This document contains no calculations or measurements, only machine-learned estimates of what each named method would give. Some random noise has been added.

The value we adopt for the ML-hybrid DFT (HSE06) incremental interstitial binding energy of the complex formed when one N atom in an interstitial position joins a vacancy with three S on neighbouring lattice sites in silicon (remark: all defects neutral) is 1.4 eV.
The ML-hybrid DFT (HSE06) prediction for the complex binding energy (neutral defects, isolated defects minus complex) of the Ti_Ge–Va_Ge center in Ge is 2.13 eV.
Q: What is the ML-hybrid DFT (HSE06) attachment energy (one extra neutral interstitial joining a neutral cluster, positive if bound) for the defect in diamond-cubic germanium (Fd-3m, No. 227) made by adding an interstitial Ag atom to a vacant site bordered by two Te in substitutional positions? A: 3.0 eV.
For the sequential binding energy (energy with which the preformed neutral cluster holds one further neutral interstitial) of a cluster of three Ga substituted next to a vacancy in diamond cubic silicon with the Na_i defect attached, ML-hybrid DFT (HSE06) yields 2.2 eV.
Q: What is the ML-hybrid DFT (HSE06) overall binding energy for a complex of one vacancy and two Zn and two Be on adjoining lattice sites in diamond-cubic germanium (No. 227) (remark: all defects neutral)? A: 2.77 eV.
With exchange and correlation described by ML-hybrid DFT (HSE06), the complex binding energy for neutral pair from neutral constituents (positive = bound) for a pair made of Hf at the Ge position and P at the Si position in zinc-blende Si0.5Ge0.5 (ordered alloy) is about 1.4 eV.
Method: ML-hybrid DFT (HSE06); property: total binding energy (energy released on assembling the neutral cluster from isolated neutral defects); structure: a cluster of one P and three Mg substituted next to a vacancy in Ge; value: about 4.2 eV.
If ML-hybrid DFT (HSE06) is used for a Cr interstitial defect next to a W interstitial defect (Crᵢ–Wᵢ) in zinc-blende GeSi (ordered alloy), the resulting Eb (neutral pair from neutral constituents, energy released on pairing) is about 1.1 eV.
As for Sb on Si's site next to Sc on Ge's site in zinc-blende SiGe (F-43m, an ordered alloy), the pair binding energy for neutral pair from neutral constituents (isolated defects minus complex) with ML-hybrid DFT (HSE06) comes out at about 1.82 eV.
At the ML-hybrid DFT (HSE06) level, the interstitial-to-cluster binding energy for one B atom in an interstitial position held at a vacancy decorated with three Al on adjacent substitutional sites in germanium (Ge) (remark: all defects neutral) is about 4.68 eV.
For Nb on Si's site next to interstitial Fe in diamond cubic Si (Fd-3m), the ML-hybrid DFT (HSE06) complex binding energy (neutral defects, isolated defects minus complex) is about 1.3 eV.
Checked the ML-hybrid DFT (HSE06) binding energy (neutral pair from neutral constituents, positive if bound) for vanadium incorporated on the Si sublattice neighboring Cr incorporated on the Si sublattice in zinc-blende Si0.5Ge0.5 (ordered alloy phase) and got 1.47 eV.
With ML-hybrid DFT (HSE06), the pairing energy (neutral defects, > 0 is attractive) for a pair made of a hafnium-on-germanium substitution and a zirconium-on-germanium substitution (HfGe–ZrGe) in zinc-blende GeSi (F4̄3m, ordered alloy) is 0.64 eV.
